Approximate values from a learned model for real and hypothetical materials (not simulated directly):

Within ML-r2SCAN+rVV10, rhombohedral Sr$_2$NiCo in R3m, no. 160 is found to have a ħω of the lowest plasmon of 6.9 eV. Cu2SbOS2 in Cmc21 was studied in ML-r2SCAN+rVV10, where its ħω of the lowest plasmon equals 8.3 eV. Sr2MgRh3Ga4 in P-4m2 was studied in ML-DFT-r2SCAN, where its ħω of the lowest plasmon equals 12.7 eV. Within ML-DFT-r2SCAN, tetragonal Y$_4$Ru$_3$As in P4/mmm, no. 123 is found to have a ħω of the lowest plasmon of 12.7 eV. Within ML-DFT-r2SCAN, tetragonal Ba$_4$YAs$_6$Pt$_8$Au in P$\bar{4}$m2, no. 115 is found to have a ħω of the lowest plasmon of 12.4 eV. Within ML-DFT-r2SCAN, monoclinic Y$_4$CsAsS$_2$ in P2/m, no. 10 is found to have a ħω of the lowest plasmon of 13.0 eV. Within ML-DFT-r2SCAN, tetragonal ZnGa$_3$Al$_{12}$ in P4/mmm, no. 123 is found to have a ħω of the lowest plasmon of 15.2 eV. Within ML-DFT-r2SCAN, Cu4ZrSi in Cmcm is found to have a ħω of the lowest plasmon of 16.3 eV.